Crystal & Space group & System & Method & Remark & Acceptor ionization energy (0/1-) [eV] \\
\hline
Cu2ZnSiSe2S2 & C2 & Al on Si's site & ML-r2SCAN with HSE06 band edges & further charges may be stable & 0.09 \\
magnesium germanium diphosphide & I-42d, #122 & Si_P defect & ML-HSE06 hybrid DFT & further charges may be stable & 0.92 \\
zirconium orthosilicate & P2/c, #13 & Al_Zr defect & ML-HSE06 hybrid DFT & further charges may be stable & 0.85 \\
lead metatantalate & C2/c, #15 & Bi_Pb defect & ML-HSE06 hybrid DFT & further charges may be stable & 3.73 \\
CaHfO3 & P4/mbm & Nb on Hf's site & ML-r2SCAN with HSE06 band edges & further charges may be stable & 4.57 \\
RaAgSb & P63/mmc & Ra vacancy & ML-r2SCAN+rVV10 with HSE06 band edges & further charges may be stable & 0.00 \\
stannic oxide & P42/mnm, #136 & In_Sn defect & ML-HSE06 hybrid DFT & further charges may be stable & 0.51 \\
magnesium boronitride & P4/mmm, #123 & Li_Mg defect & ML-HSE06 hybrid DFT & further charges may be stable & 0.31 \\
calcium dihydrogen diphosphate & C2/c, #15 & Li_Ca defect & ML-r2SCAN with HSE06 band edges & further charges may be stable & 2.46 \\
TaLaBa2O6 & R-3, #148 & N_O defect & ML-r2SCAN with HSE06 band edges & further charges may be stable & 1.96 \\
ZnCdTe2 & Pna21, #33 & Te_Cd defect & ML-HSE06 hybrid DFT & further charges may be stable & 1.38 \\
GaCuTeSe & Cc, #9 & N_Se defect & ML-r2SCAN+rVV10 with HSE06 band edges & further charges may be stable & 0.03 \\
lithium metagermanate & Cmc21, #36 & Cl_O defect & ML-r2SCAN with HSE06 band edges & further charges may be stable & 4.28 \\
Pb2In3Cd3SbO14 & P321, #150 & Mn_In defect & ML-r2SCAN with HSE06 band edges & further charges may be stable & 2.22 \\
Al4Y2Sr6O15 & C2, #5 & N_O defect & ML-DD-RSH-CAM & further charges may be stable & 3.64 \\
aluminium chromate & Pbcn, #60 & N_O defect & ML-HSE06 hybrid DFT & further charges may be stable & 2.20 \\
K3LaAc2Te6 & Pc & Ac vacancy & ML-HSE06 hybrid DFT & further charges may be stable & 0.64 \\
GaMg2CuS4 & I-42m, #121 & F_S defect & ML-DD-RSH-CAM & further charges may be stable & 3.08 \\
ZnMg2S3 & Cc, #9 & Zn_S defect & ML-DD-RSH-CAM & further charges may be stable & 4.33 \\
Sr2YO3F & P4/nmm & F vacancy & ML-DD-RSH-CAM & further charges may be stable & 5.67 \\
MgCu2SiSe2S2 & Fmm2, #42 & B_Si defect & ML-r2SCAN with HSE06 band edges & further charges may be stable & 0.23 \\
tilasite (CaMgAsO4F) & - & Ca_F defect & ML-r2SCAN with HSE06 band edges & further charges may be stable & 4.92 \\
Ca3Al2N4 & C2/c & C on N's site & ML-HSE06 hybrid DFT & further charges may be stable & 1.42 \\
MgGeO3 & R-3 & O vacancy & ML-r2SCAN with HSE06 band edges & further charges may be stable & 5.74 \\
Sc2SeS2 & Immm, #71 & Se_i defect & ML-HSE06 hybrid DFT & further charges may be stable & 2.04 \\
germanium(IV) selenide & I-42d, #122 & Rh_Se defect & ML-r2SCAN+rVV10 with HSE06 band edges & further charges may be stable & 1.23 \\
MoCs2Se4 & Pnma, #62 & Cs_Se defect & ML-HSE06 hybrid DFT & further charges may be stable & 1.89 \\
Sr2GaSiP & P21/m & Li on Sr's site & ML-HSE06 hybrid DFT & further charges may be stable & 0.00 \\
Hf2Lu2O5Se2 & I4/mmm & Sb dopant on a Lu site & ML-HSE06 hybrid DFT & further charges may be stable & 2.12 \\
Ge2SeS & Pmc21, #26 & Ga_Ge defect & ML-r2SCAN+rVV10 with HSE06 band edges & further charges may be stable & 0.57 \\
CdMgTe2 & P3m1, #156 & Zn_Cd defect & ML-r2SCAN+rVV10 with HSE06 band edges & further charges may be stable & 2.46 \\